Estimates from a network trained on simulations for real and hypothetical materials

Sr2CaPt9 [R-3m, No. 166] by ML-DFT-r2SCAN => R(633 nm) 63.8 %
SrNi3Pt2 [P6/mmm] by ML-DFT-r2SCAN => R(633 nm) 61.4 %